These calculated values have been blurred a little, so none is exact.

Based on approximate r2SCAN+rVV10 with HSE06 band edges, the barrier height for electrons going from BiTeBr to BiBrTe for BiBrTe on BiTeBr is estimated at 0.91 eV.
Approximate r2SCAN+rVV10 with HSE06 band edges puts the barrier height for electrons going from PdSe2 to ZrSSe for the 2D heterostructure ZrSSe/PdSe2 at about -0.86 eV.
In the approximate r2SCAN+rVV10 with HSE06 band edges description of Mo0.25W0.75Te2 on PtSTe, the barrier height for electrons going from PtSTe to Mo0.25W0.75Te2 is about 0.01 eV.
Here the barrier height for electrons going from HfSeS to HfSe2 for HfSe2 on HfSeS is given by approximate r2SCAN+rVV10 with HSE06 band edges as -0.15 eV.
